Surrogate-model predictions.

When In0.25Al0.75As0.1875P0.8125/GaAs0.8125P0.1875 on Al0.375Ga0.625As(001) is calculated with ML-HSE06 + spin-orbit coupling (remark: this method failed a lab check), the valence band offset (In0.25Al0.75As0.1875P0.8125 relative to GaAs0.8125P0.1875) is -0.7 eV.

We ran ML-r²SCAN+rVV10 on amorphous Zn0.52Sn0.41Ga0.07O1.445 (remark: a learned potential made the glass) and found that its density ρ is 6.1 g/cc.

We ran ML-r²SCAN+rVV10 on LaHfNi (Pnma, no. 62) and found that its K0 is 77 GPa.

We ran ML-r²SCAN with HSE06 band edges on Cu_Zn in ZnSe (P63mc, no. 186) (in the growth limit that most favours this defect) (remark: further charges may be stable) and found that its defect formation energy with EF halfway between the VBM and CBM is 0.1 eV.

When MnAg3Ti (P21/m, no. 11) is calculated with ML-DFT-r2SCAN, the K0 is 103 GPa.

When the CdS1−xSex (x = 0.5)–In0.1875Al0.8125P0.25Sb0.75 heterointerface on a (001) GaSb substrate is calculated with ML-HSE06 + spin-orbit coupling (remark: this method failed a lab check), the conduction band offset (In0.1875Al0.8125P0.25Sb0.75 relative to CdS0.5Se0.5) is 1.0 eV.

We ran ML-r²SCAN+rVV10 on TiPo2 (P4/n) and found that its K0 is 25 GPa.

When amorphous Ge29Si12S59 is calculated with ML-r²SCAN+rVV10 (remark: a learned potential made the glass), the modulus of elasticity is 21 GPa.

When Sb2AsH3S9 (C2/m, no. 12) is calculated with ML-DFT-HSE06, the E_f is -0.1 eV atom⁻¹.

We ran ML-r²SCAN+rVV10 on amorphous Si0.7Te0.26Ge0.04O2 (remark: a learned potential made the glass) and found that its modulus of elasticity is 56 GPa.

We ran an ML model of a dielectric-dependent hybrid + spin-orbit coupling on the LaGaO3–KTaxSb1−xO3 (x = 0.25) heterointerface on a (001) NdGaO3 substrate (remark: this method failed a lab check) and found that its valence band offset (LaGaO3 relative to KTa0.25Sb0.75O3) is 0.6 eV.

We ran ML-r²SCAN+rVV10 on YbRhBr6 (Pc) and found that its electron effective mass m* is 27 m₀.